ML estimates for real and hypothetical materials (not calculations):

ML-GW (G₀W₀@HSE06) gives tetragonal Pb4Mn6SbF24 (I4) a predicted energy gap of 6.1 eV.